Machine-learning estimates, not calculations

formula  method  remark  interface separation energy [J/m^2]
cubic DyH2(111) grown on monoclinic TaSb2(10-1)  ML-estimated r²SCAN+rVV10  -  1.37
cubic BAs(111)B grown on fluorite ThO2(111)  ML-estimated r²SCAN+rVV10  -  1.07
orthorhombic PdSi(011) grown on tetragonal Bi2O2Te(112)  ML-estimated r²SCAN+rVV10  this method failed a lab check: work of separation  1.61
cubic ScPd3(100) grown on orthorhombic BaMgF4(010)  ML-estimated r²SCAN+rVV10  this method failed a lab check: work of separation  0.96
rutile RuO2(101) grown on fcc Ni(110)  ML-estimated r²SCAN+rVV10  -  2.56
rhombohedral Ni3C(01-12) grown on orthorhombic PbCl2(001)  ML-estimated r²SCAN+rVV10  this method failed a lab check: work of separation  1.32
F-43m ZnS(110) on P-3m1 SnS2(0001)  ML-estimated r²SCAN+rVV10  -  0.17
cubic BaSnO3(100) grown on tetragonal MgSiAs2(001)  ML-estimated r²SCAN+rVV10  -  1.74